monoclinic ordered K1.2Rb0.8CaC2O6 (space group C2/c) | ML-optB86b-vdW | heat of formation: -2.12 eV/atom
rhombohedral sodium lutetium magnesium phosphide (Na4LuMgP3) (space group R3m) | ML-r2SCAN+rVV10 | heat of formation: -0.78 eV/atom